# Surrogate-model predictions for real and hypothetical materials

Within ML-r²SCAN+rVV10, GaAl2P3 (space group #156) is found to have an incompressibility of 92 GPa.
Ca5In3Ge5O8F17 (space group #14) was studied in ML-r²SCAN+rVV10, where its incompressibility equals 58 GPa.
Within ML-DFT-r2SCAN, SmPd5Cu4 (space group #65) is found to have an incompressibility of 150 GPa.
Within ML-r²SCAN+U, ZrPt3O8 (space group Pmna) is found to have an incompressibility of 223 GPa.
Within ML-DFT-r2SCAN, Pt2NiGa (space group Fmmm) is found to have an incompressibility of 220 GPa.
Sr4Si2IrPd (space group #12) was studied in ML-DFT-r2SCAN, where its incompressibility equals 36 GPa.
LiHgAl2Sb3 (space group #173) was studied in ML-DFT-r2SCAN, where its incompressibility equals 45 GPa.
WMnPt2 (space group P4/mmm) was studied in ML-DFT-r2SCAN, where its incompressibility equals 236 GPa.
Mg3In2Se3S3 (space group #146) was studied in ML-DFT-r2SCAN, where its incompressibility equals 36 GPa.
Within ML-DFT-r2SCAN, La8Mn9Ag9S30 (space group #23) is found to have an incompressibility of 65 GPa.
Within ML-r²SCAN+rVV10, HgSnS (space group #11) is found to have an incompressibility of 22 GPa.
Within ML-DFT-r2SCAN, K2PdPtO4 (space group #38) is found to have an incompressibility of 52 GPa.